Machine-learning estimates for materials that may not exist (not first-principles results).

1. La2Mg4PdPt (space group #12): ML-DFT (r2SCAN) shear modulus 24 GPa
2. CdIn2SeS3 (space group Imm2): ML-r2SCANh formation energy per atom -0.8 eV atom⁻¹
3. interface of K0.5Ag0.5Nb0.5Sb0.5O3 with BiLuO3 grown on SrTiO3(001): an ML model of a dielectric-dependent hybrid with spin–orbit coupling (remark: this method failed a lab check) band offset VBM(K0.5Ag0.5Nb0.5Sb0.5O3) − VBM(BiLuO3) -1.1 eV
4. ML MoSe2 covered by amorphous La0.6Ta0.4O1.9: ML-r2SCAN with hybrid band edges (remark: a learned potential made the glass; this method failed a lab check) conduction band offset (La0.6Ta0.4O1.9 relative to MoSe2) 2.7 eV
5. AgGaMn2S4 (space group #31), neutral S vacancy (VS), at the S-rich extreme: ML-r2SCAN+rVV10 E_form 3.1 eV
6. Be8Hf9Te8 (space group Pmm2), (001) surface: ML-r2SCAN+rVV10 specific surface energy 0.2 J m-2
7. ScSe4Tl3 (space group #121): ML-DFT (r2SCAN) bulk modulus B 24 GPa
8. film of MAX-phase Zr2InN (0001) on orthorhombic CaTiO3 (010): ML-r2SCAN+rVV10 with HSE06 band edges (remark: this method failed a lab check) n-type Schottky barrier 0.2 eV
9. H17O3Si3Ti11 (space group #7): ML-r2SCAN+rVV10 predicted VBM–CBM gap 0.0 eV
10. HfInSn (space group #12): ML-DFT (PBEsol) resistivity ρ at 300 K 26 micro-ohm cm
11. orthorhombic CaTiO3 (001)/orthorhombic antiperovskite Ba3GeO (010): ML-r2SCAN+rVV10 with HSE06 band edges band offset VBM(CaTiO3) − VBM(Ba3GeO) -3.8 eV
12. amorphous SiO2/HfO2 with an oxide layer of Pb: ML-DFT (r2SCAN) (remark: a learned potential made the glass; this method failed a lab check; the HfO2 is largely crystalline) ΔVth -0.91 V
13. In2PoSe7SnZn4 (space group #2), absolute temperature 300 K: ML-DFT (r2SCAN) lattice contribution to thermal conductivity in the isotopically pure limit 2.1 W/(m·K)
14. Ni2Si2Tb (space group #139): ML-DFT (r2SCAN) shear modulus 79 GPa
15. amorphous Si75Zr16Sc9 oxynitride with 16% N: ML-r2SCAN with HSE06's shift (remark: a learned potential made the glass; this method failed a lab check) predicted Tauc optical gap 4.7 eV
16. Cu3La4O12W (space group #194): ML-r2SCAN+U hole effective mass mh* 7 m_e